Machine-learned estimates follow: all values approximate what the named method would give, and none is a calculation or measurement. Some random noise has been added.

Density functional theory with ML-r2SCAN puts the bulk-to-interface transfer energy (dopant energy at the best interface site minus that in the semiconductor) for substitutional Sn on the Si site located at the Si(111)/Ga boundary (remark: an idealized interface) at about -0.10 eV.
For an interstitial Pd atom at the interface between Sr and Ge(111) (remark: an idealized interface), the interface segregation energy (lowest-energy interface site minus semiconductor bulk site) expected from ML-r2SCAN is -2.0 eV.
Within ML-r2SCAN, the energy of segregation (dopant at the optimal interface site minus dopant in the semiconductor) for an interstitial Zr atom sitting between the ZrIr3 film and the Si(111) surface (remark: an idealized interface) comes to -2.9 eV.
Estimated solute segregation energy (energy with the dopant at its preferred interface site less that with it in the semiconductor) for a single Zn atom replacing Si placed at the RhSi-on-Si(001) interface (remark: an idealized interface) (ML-r2SCAN): -1.8 eV.
With exchange and correlation described by ML-r2SCAN, the segregation energy (negative when the best interface site is more stable than a site inside the semiconductor) for the Cr interstitial placed at the Au-on-Ge(111) interface (remark: an idealized interface) is about -2.08 eV.
Turning to an interface between YAu and Si(110) containing S substituting for Si (remark: an idealized interface), the ML-r2SCAN interface segregation energy amounts to -3.78 eV.
Method: ML-r2SCAN; property: segregation energy; structure: the As-on-Si substitution at the interface between MnSi and SiGe(001) (remark: an idealized interface); value: -1.14 eV.
